Estimates, from a fitted model

# ML-estimated volume per atom [Å^3]; ML-estimated enthalpy of formation [eV/atom]
sodium uranium titanium oxide (Na2UTiO6) (I41/acd) = 13.1 -2.99
PuAl2Fe intermetallic = 17.2 -0.39
UF10N4Br4O2 = 19.0 -1.26
LiY6U2 intermetallic = 30 0.00
Th3Sn13Ir4 intermetallic = 23 -0.55
thorium copper gold sulfide (ThCuAuS3) = 22 -1.17
ThCu2Si2 = 16.5 -0.56
Cu2UAs2O10 = 13.5 -1.78
Cs2UH6Gd2SO13 = 14.1 -2.26
AmBr3 (americium tribromide) (P63/m) = 30 -2.01
Th1.4U0.6Zn intermetallic = 26 -0.15
RbThAgS3 = 27 -1.60
NpKRu4P4 (P4/mmm) = 17.8 -0.81
TePo = 36 -0.03
Pt2Si0.9Np0.1Cl = 17.9 -0.78
BaPo (barium polonide) (Fm-3m) = 45 -1.77